In place of calculations or measurements, all entries below give a machine-learned model's estimate of what the named method would yield. Some random noise has been added.

For reference, the estimated r2SCAN+rVV10 relaxed separation work (lower of the values for leaving the impurity on the film or on the substrate) for the Ir(001)/Li2SiO3(100) (lithium metasilicate structure) boundary decorated with 0.80 ML of Cl (remark: this method failed a lab check: a work of adhesion's change between two substrates) is 0.61 J/m2.
In this work, the energy of segregation (dopant at the optimal interface site minus dopant in the semiconductor) for one Na atom in an interstitial position at the buried interface of amorphous Y0.6B0.4O1.5-covered Si(001) (remark: an idealized interface; a learned potential made the glass) at the estimated r2SCAN level is -3.14 eV.
In the estimated HSE06 description of a vacancy left by a missing Ga atom and Cu substituting for Ga on neighbouring sites in GaP, the neutral binding energy (referenced to the two isolated neutral defects, positive if pairing is favoured) is 0.6 eV.
If you need the binding energy (drop in energy from two distant neutral defects to one neutral pair) for an extra Co atom between lattice sites adjacent to the S_i defect in SiGe (F-43m), estimated HSE06 gives 1.5 eV.
The value we adopt for the estimated r2SCAN film-substrate work of separation (including relaxation, with the impurity remaining on the surface where it is more stable) of the Pt3Sn(111)/fluorite-type CaF2(111) interface after the addition of Cl impurities at 1.3e15 cm⁻² (remark: not checked against measurements) is 0.1 J/m².
Within estimated r2SCAN, the interface segregation energy (referenced to the dopant inside the semiconductor, negative if the best interface site attracts it) for the Ga/Si(110) heterointerface hosting the Cu_i defect (remark: an idealized interface) comes to -1.66 eV.
In the estimated r2SCAN description of the Mn_i defect located at the Si(001)/Pt2Ge (Fe2P type) boundary (remark: an idealized interface), the segregation energy (final minus initial energy as the dopant leaves the semiconductor interior for the best interface site) is -1.6 eV.
The estimated HSE06 result for the attachment energy (one extra neutral interstitial joining a neutral cluster, positive if bound) of a vacancy decorated with three N on adjacent substitutional sites in Si (Fd-3m) after capturing an extra Na atom between lattice sites is 3.9 eV.
[estimated r2SCAN] The relaxed separation energy per unit area for Rh(111) on orthorhombic perovskite-type LaScO3(001) with N at 10.7 atoms per nm² trapped beneath the film (remark: not checked against measurements) is about 0.1 J/m².
The estimated r2SCAN value of the interface segregation energy for the Al_Si substitutional defect at the interface between ErGa2 and SiGe(001) (remark: an idealized interface) is -1.4 eV.
For reference, the estimated r2SCAN segregation energy per atom (most stable interface position minus a position inside the semiconductor) for S occupying one Ge site placed at the ScNi2Ga (relaxed from COD 1523490)-on-Ge(001) interface (remark: an idealized interface) is -2.6 eV.
[estimated r2SCAN] The relaxed separation work for an interface holding a sheet density of 2.2e14 Cl atoms per cm² between Ag(111) and Sr2TiO4(001) (K2NiF4 structure) (remark: not checked against measurements) is 0.2 J/m2.
[estimated HSE06] The pair binding energy (energy of the isolated neutral defects minus that of the neutral pair) for a single Ru interstitial as a nearest neighbour of the Nb interstitial in ZnSe is about 2.3 eV.
